# Neural-network predictions for real and hypothetical materials (not first-principles results)

Compound, Symmetry, Case, Functional, Remark, Result
Sr dissolved in Cu at 650 K, -, -, ML-r2SCAN, -, free energy of segregation to grain boundaries -1.96 eV
CsScAl2GePt3, P1, -, ML-HSE06, -, predicted band gap 0.00 eV
Cu7Tl2O10, P-1, (2-21) facet, ML-r2SCAN, -, adsorption energy of H by r2SCAN -1.65 eV
Ca4Sb5, I4/mmm, -, ML-r2SCAN, -, formation energy -0.88 eV/atom
La2AgGa10, I4/mmm, -, ML-r2SCAN, -, formation energy -0.43 eV/atom
Ag2Cr2RhS6, C2/m, -, ML-PBEsol, -, formation energy -0.43 eV/atom
Ni4PdAu, F-43m, (110) facet, ML-r2SCAN+rVV10, -, surface energy 2.19 J/m2
TiNiAuGa, F-43m, -, ML-r2SCAN, -, bulk modulus 166 GPa
Ni10O9(OH)2, P-3m1, -, ML-HSE06, -, electronic permittivity 4.48
InSi6, R3, -, ML-PBEsol, -, predicted band gap 0.00 eV
GeTe3, Pnma, (001) facet, ML-r2SCAN+rVV10, -, surface energy 0.22 J/m2
NbAl3Cu6Te9S, Cm, antisite S on the Nb sublattice, ML-HSE06, further charges may be stable, transition level above valence band (+1/0) 0.13 eV
β-AlGa0.75In0.25O3/β-AlGa0.5In0.5O3 interface on a (010) β-Al0.75In0.25GaO3 substrate, -, -, an ML model of a dielectric-dependent hybrid + SOC, this method failed a lab check, electron barrier from the first layer into the second -0.59 eV
CoAl/6H-SiC(000-1) Schottky junction, -, -, ML-r2SCAN, -, interface energy 1.69 J/m²
amorphous Zr42Bi32La17Cu9, -, -, ML-r2SCAN, a learned potential made the glass; the modulus is about 15% above a fully relaxed glass's, Young's modulus 55 GPa
amorphous Si0.56Hf0.26Y0.18O0.62N0.86, -, -, ML-r2SCAN+rVV10, a learned potential made the glass, formation energy -2.17 eV/atom